Within ML-r2SCAN, a dilute Fe solute in Rh [P63/mmc] is found to have a heat of solution from its element of -0.44 eV. Within ML-r2SCAN, an isolated Pt solute atom in manganese [#225] is found to have a heat of solution from its element of -1.28 eV. Within ML-r2SCAN, an isolated Se solute atom in gold is found to have a heat of solution from its element of 1.04 eV. A dilute Mn solute in C [P63/mmc] was studied in ML-r²SCAN+rVV10, where its heat of solution from its element equals 5.04 eV. Within ML-r2SCAN, an isolated Zn solute atom in tungsten is found to have a heat of solution from its element of 1.23 eV.